Properties predicted by machine learning for possibly hypothetical materials

BaZnTe2O7 in Ama2, no. 40, vacancy on the Te sublattice, in the growth that favours it most by ML-r2SCAN with HSE06 band edges (remark: further charges may be stable) → formation energy (E_F = E_g/2) 4.68 eV